A fitted model's guesses

We ran an ML model of a dielectric-dependent hybrid + SOC on the β-(InxGa1−x)2O3 (x = 0.125)/β-(AlxGa1−x)2O3 (x = 0.75) heterojunction, strained to β-In0.25Ga1.75O3 (−201) (remark: this method failed a lab check) and found that its valence band discontinuity ΔEv (positive if higher in β-In0.25Ga1.75O3) is 0.4 eV.